Mg5In52Pd21 [P-6m2] by ML-r2SCAN -> unscreened plasma energy of free electrons 4.7 eV
tetragonal Cr4Ga [#87] by ML-r2SCAN -> bulk over shear modulus 0.98